Q: What does ML-r²SCAN+rVV10 give for Cr (110) deposited on Sc₂Si₂O₇ (111) (remark: this method failed a lab check)?
A: The reversible work per unit area to separate the interface into two free surfaces is 1.67 J/m^2.

Task: estimate the ML-r²SCAN+rVV10 result for Be(0001) on YF3(010) (β-YF3 structure) (remark: this method failed a lab check).
Answer: reversible work per unit area to separate the interface into two free surfaces 0.26 J/m^2

Q: What does ML-r²SCAN+rVV10 give for Au (111) deposited on LiF (001) (remark: this method failed a lab check)?
A: The reversible work per unit area to separate the interface into two free surfaces is 0.40 J/m^2.

Task: estimate the ML-r²SCAN+rVV10 result for Al₃Sc (111) deposited on HfGeO₄ (001) (remark: this method failed a lab check).
Answer: reversible work per unit area to separate the interface into two free surfaces 1.52 J/m^2

Task: estimate the ML-r²SCAN+rVV10 result for Pb (111) deposited on LaOCl (001) (remark: this method failed a lab check).
Answer: reversible work per unit area to separate the interface into two free surfaces 0.26 J/m^2

Task: estimate the ML-r²SCAN+rVV10 result for CuPd(110) on LiF(001) (rock salt structure) (remark: this method failed a lab check).
Answer: reversible work per unit area to separate the interface into two free surfaces 0.46 J/m^2

Q: What does ML-r²SCAN+rVV10 give for Co(0001) on C-ended Ti3AlC(001) (antiperovskite structure) (remark: this method failed a lab check)?
A: The reversible work per unit area to separate the interface into two free surfaces is 3.85 J/m^2.

Q: What does ML-r²SCAN+rVV10 give for Fe(110) on Nb-ended NbB2(0001) (aluminium diboride structure) (remark: this method failed a lab check)?
A: The reversible work per unit area to separate the interface into two free surfaces is 5.21 J/m^2.